Estimates, from a fitted model

For each compound: ML-estimated band gap [electron volts]; ML-estimated bulk modulus [gigapascals]; ML-estimated formation enthalpy [eV/atom]
Sr3Ir2S3 1.04 80 -1.50
Ba5SrO6 4.10 77 -2.88
RbSc0.02Ga0.98F4 8.40 44.0 -3.09
P0.95Si0.05 1.43 28.3 -0.05
wurtz-stannite CdAg2SiS4 2.68 60 -0.57
Si2B2O7 8.27 80 -2.92
RuCs2Br6 1.46 11.6 -1.23
Se0.9S0.1O2 4.25 31.3 -0.89
InBa3P3 1.07 37.7 -1.09
YB0.85Bi0.15Sb2O8 3.45 132 -2.34
Rb0.04Na0.96F 10.83 46.3 -2.98
Y3Al0.7Ga0.3S6 2.96 76 -2.09
BiCuO2 1.75 80 -1.00
RbLi3Te2 3.09 20.9 -1.21
Fe4Zn7Te8 0.96 38.9 -0.35
Cr0.2Eu0.8I2 2.57 18.6 -1.61
Rb2VCuTe0.02S3.98 1.81 22.8 -1.10
Bi3GdB4O12 3.57 88 -2.30
NbMgNO2 2.71 176 -2.35
Rb0.8SmCs0.2GeSe4 2.23 22.0 -1.31
AgDyTe2 1.17 45.0 -1.02
In0.05Ga0.95As 1.33 72 -0.40
Li2CaSnSe4 (I-42m) 2.13 33.2 -1.24
Dy2Li2Si3O10 7.09 112 -3.33
Bi3Ge3Te0.525O9.975 2.75 69 -1.56
Ba0.96Zn0.04F2 10.05 58 -4.13
Ni2Rb6O5 (C2/m, monoclinic) 1.57 31.3 -1.34
MoHgZnPO7 3.30 63 -1.90
Eu0.97Ba0.03Cu2GeS4 (P3121, trigonal) 2.25 64 -0.99
Li2CsBSe3 3.14 14.8 -1.05
Cs2Cd3Ga16O28 3.98 115 -2.15
GaF2 5.32 34.0 -2.61